{"formula": "P-6m2 WN(10-10) on P63/mmc MoS2(0001)", "xc": "ML-r2SCAN+rVV10 with HSE06 band edges", "remark": "this method failed a lab check", "electron barrier height [eV]": 0.79}
{"formula": "film of bcc W(110) on orthorhombic GeSe(100)", "xc": "ML-r2SCAN+rVV10 with HSE06 band edges", "remark": "this method failed a lab check", "electron barrier height [eV]": 0.39}